Rough figures, taken from calculations and perturbed at random

[approximate HSE06 hybrid DFT] baddeleyite-type HfO2, lithium–lutetium complex (Li_i–Lu_Hf) (remark: some electrons of Lu_Hf–Li_i(-2) may be the host's own; some electrons of Li_i(-1) may be the host's own): binding energy (positive if they attract) (Lu_Hf(-1) + Li_i(-1) → Lu_Hf–Li_i(-2)) = -0.01 eV
[approximate HSE06 hybrid DFT] 3C-SiC, diffusion of silicon-site selenium via silicon vacancies, q = +1, unpaired electrons: 1: migration barrier (in all three dimensions) = 6.24 eV
[approximate HSE06 hybrid DFT] beta-Ga2O3 (C2/m), Be on Ga's site next to Be on Ga's site (remark: the host may rearrange around Be_Ga–Be_Ga(+1)): binding energy (positive if they attract) (Be_Ga(0) + Be_Ga(+1) → Be_Ga–Be_Ga(+1)) = 0.11 eV
[approximate HSE06 hybrid DFT] θ-Al2O3 (C2/m, No. 12), nitrogen–hafnium complex (NO–HfAl): binding energy (positive if they attract) (Hf_Al(-1) + N_O(-1) → Hf_Al–N_O(-2)) = 0.18 eV
[approximate HSE06 hybrid DFT] monoclinic ZrO2, oxygen divacancy (VO–VO): transition level below conduction band (+2/+1) = 1.73 eV